Compound	Method	Remark	Work of adhesion (W_ad) [J m⁻²]
bilayer Re3Se4Cl	ML-r2SCAN+rVV10	this method failed a lab check	0.339
bilayer of CoSe	ML-r2SCAN+rVV10	this method failed a lab check	0.380
bilayer of NbS2I2	ML-r2SCAN+rVV10	this method failed a lab check	0.225
bilayer of CuAlP2Se6	ML-r2SCAN+rVV10	this method failed a lab check	0.270
bilayer CaTeSe3	ML-r2SCAN+rVV10	this method failed a lab check	0.298
bilayer of CrCuP2S6	ML-r2SCAN+rVV10	this method failed a lab check	0.268
bilayer of NbCl3	ML-r2SCAN+rVV10	this method failed a lab check	0.208
bilayer black P	ML-r2SCAN+rVV10	this method failed a lab check	0.374
bilayer of Co(SH)2	ML-r2SCAN+rVV10	this method failed a lab check	0.487
bilayer of CuC2Te2O6F6	ML-r2SCAN+rVV10	this method failed a lab check	0.282
bilayer of Nb2AgS4	ML-r2SCAN+rVV10	this method failed a lab check	0.406
bilayer of MnSb2Te4	ML-r2SCAN+rVV10	this method failed a lab check	0.314
bilayer of Ca2N	ML-r2SCAN+rVV10	this method failed a lab check	0.504
bilayer of Cu3Se2O6Cl2	ML-r2SCAN+rVV10	this method failed a lab check	0.270
bilayer of CuS2I	ML-r2SCAN+rVV10	this method failed a lab check	0.274
bilayer of TiCl2	ML-r2SCAN+rVV10	this method failed a lab check	0.198